1. Sn2Ga2Sr (P4/mbm): ML-r2SCAN E_coh 3.03 eV per atom